Estimates for ideal, clean interfaces

According to surrogate r2SCAN+rVV10, MoO₂(100) [P4₂/mnm] on an AgCl(110) [Fm3̄m] substrate (remark: this method failed a lab check: work of separation) has a separation work of 0.44 J m⁻².